Task: estimate the ML-r²SCAN+rVV10 result for the cesium magnesium telluride Cs2Mg3Te4 [No. 62] (temperature: 300).
Answer: isotope-pure κph at T = 300 K, averaged over directions (BTE, r2SCAN) 0.48 W/mK

Q: What does ML-r²SCANh give for strontium gallate [No. 62]?
A: The optical permittivity ε_opt is 3.84.

Q: What does an ML model of a learned potential give for melt-quenched amorphous S32Ge31As25Se12?
A: The mass per unit volume is 3.79 g/cm3.

Q: What does ML-RPBE give for the Mg2Ga3As3Te2(010) surface [No. 44]?
A: The RPBE-calculated adsorption energy E_ads for CO is -0.31 eV.

Q: What does ML-r²SCAN+rVV10 give for amorphous Si68N19H4C9 at 2.537 g/cm³ (remark: a learned potential made the glass)?
A: The formation energy E_f is -0.13 eV atom⁻¹.

Task: estimate the ML-DFT (r2SCAN) result for AsP [No. 36] (at 300 K).
Answer: kL (no isotope scattering) 21.7 W/mK

Q: What does ML-HSE06 + spin-orbit coupling give for the SiGe (Ge fraction 0.875)/SiGe (Ge fraction 0.96875) heterojunction on GaAs(110) (remark: this method failed a lab check)?
A: The conduction band offset ΔEc (positive if lower in Si0.125Ge0.875) is 0.00 eV.

Q: What does ML-r²SCAN with hybrid band edges give for an amorphous Hf0.7Si0.3O2 gate dielectric on Ga2AsSb (remark: a learned potential made the glass; this method failed a lab check)?
A: The electron injection barrier is 2.94 eV.

Q: What does ML-HSE06 + spin-orbit coupling give for the In0.125Al0.25Ga0.625P/InGaP (In fraction 0.375) heterojunction on In0.25Al0.75P(001) (remark: this method failed a lab check)?
A: The conduction band offset ΔEc (positive if lower in In0.125Al0.25Ga0.625P) is 0.15 eV.

Task: estimate the ML-DFT (PBEsol) result for Co4Si5Ir2Pt5 [No. 90].
Answer: electrical resistivity at 300 K 60 uOhm cm

Q: What does ML-r²SCAN+rVV10 with HSE06 band edges give for face-centered cubic Au(100)/scheelite ZrGeO4(001) (remark: this method failed a lab check)?
A: The Schottky barrier height for electrons is 1.62 eV.

Task: estimate the ML-r²SCAN and r²SCAN+rVV10 result for the zirconium barium fluoride ZrBaF6 [No. 13].
Answer: total (electronic + ionic) dielectric constant 9.8

Task: estimate the ML-DFT (r2SCAN) result for the interface between crystalline MoN and amorphous HfSiO4 (remark: a learned potential made the glass; this method failed a lab check).
Answer: effective metal work function 4.38 eV

Q: What does ML-r²SCAN+rVV10 give for melt-quenched amorphous Si0.45Zr0.28La0.27O0.84N0.69 (remark: a learned potential made the glass)?
A: The Young's modulus is 114 GPa.

Q: What does ML-hybrid DFT (HSE06) give for the calcium magnesium mercury telluride Ca4Mg8Hg3Te15 [No. 2]?
A: The predicted electronic band gap is 1.92 eV.

Task: estimate the ML-DFT (r2SCAN) result for Yb12V8C19 [R-3m].
Answer: formation energy from the elements -0.41 eV atom⁻¹

Q: What does ML-DFT (r2SCAN) give for Hf5SiN5 [No. 123]?
A: The bulk elastic modulus is 245 GPa.

Q: What does ML-DFT (r2SCAN) give for the amorphous SiO2/HfO2 interface modified by an oxide layer of 75 at.% W and 25 at.% Pm on a cation basis (remark: a learned potential made the glass; this method failed a lab check; the HfO2 is largely crystalline)?
A: The Vth shift is -0.279 V.

Q: What does ML-DFT (r2SCAN) give for PdTe2 on β-Ga2O3(001)?
A: The interfacial energy is 1.42 J/m^2.

Q: What does ML-DD-r²SCANH give for ordered Sc0.25Al0.75N [No. 121]?
A: The predicted electronic band gap is 5.18 eV.

Task: estimate the ML-RPBE result for the (100) surface of PdAuBi3 [Pm].
Answer: RPBE adsorption energy of H 0.42 eV

Task: estimate the ML-hybrid DFT (HSE06) result for Sc2Pt2Se7 [Pnma].
Answer: predicted electronic band gap 0.97 eV

Q: What does ML-r²SCAN+rVV10 give for the sodium indium antimonide Na7In2Sb5 [No. 11]?
A: The electron effective mass is 0.31 m_0.

Task: estimate the ML model of a learned potential result for melt-quenched amorphous MgO-SiO2-Al2O3 (molar ratio 49.4:38.2:12.4).
Answer: mass per unit volume 2.69 g/cm3

Task: estimate the ML-RPBE result for the (11-21) surface of thorium nickel hydride ThNi2H6 [No. 189].
Answer: RPBE adsorption energy of H -0.16 eV

Q: What does ML-DFT (r2SCAN) give for titanium containing dissolved lead at 900 kelvin?
A: The grain boundary segregation free energy is -0.34 eV.

Task: estimate the ML-r²SCAN+rVV10 result for amorphous Si63H33N4 at 2.162 g/cm³ (remark: a learned potential made the glass).
Answer: Young's modulus 84 GPa

Q: What does an ML model of the study of a defect (r²SCAN, against HSE06's band edges) give for Cl on O's site in Sm2MgPdO6 [P21/c] (remark: further charges may be stable)?
A: The formation energy of the defect with the Fermi level at mid-gap, under growth conditions that favour it is 2.77 eV.

Q: What does an ML model of a dielectric-dependent hybrid + spin-orbit coupling give for the Sr0.5Pb0.5Hf0.25Ge0.75O3/YAl0.75In0.25O3 heterojunction on Sr0.5Pb0.5Hf0.25Ge0.75O3(001) (remark: this method failed a lab check)?
A: The valence band offset ΔEv (positive if lower in YAl0.75In0.25O3) is 0.91 eV.

Task: estimate the ML-r²SCAN+rVV10 result for the (10-11) surface of V-Ga compound VGa2 [No. 181].
Answer: E_vac − EF 4.48 eV

Task: estimate the ML-r²SCAN+rVV10 result for cubic YZn(111) on a cubic BeS(111)B substrate (remark: this method failed a lab check).
Answer: separation work 2.13 J/m^2

Q: What does ML-DFT (r2SCAN) give for Hf3MgTi3Al2SnO18 [No. 8]?
A: The electron effective mass is 4.3 m_0.